{"formula": "Sr2CaLa4", "sg": "Immm", "xc": "ML-r2SCAN meta-GGA", "average interband dielectric loss factor ε″ over the 800–2500 nm band": 39.9}
{"formula": "V4Fe8RuAu3", "sg": "P2/m", "xc": "ML-r2SCAN meta-GGA", "average interband dielectric loss factor ε″ over the 800–2500 nm band": 49.2}